InPd6Mn5 in Cmmm | ML-r²SCAN | free-carrier plasma frequency 3.1 eV
Ca2SiS4 (calcium thiosilicate) in Pnma, neutral V(S) center, μ_S at the S-rich limit | ML-r²SCAN | formation enthalpy 3.5 eV
AlSe (aluminum monoselenide) in P-6m2, Ni(Se) center | ML-r2SCAN+rVV10 with HSE06 band edges (remark: further charges may be stable) | (0/-) acceptor level above the valence band 1.0 eV
ZnCa3S4 in P-43m | ML-HSEsol | static k value 7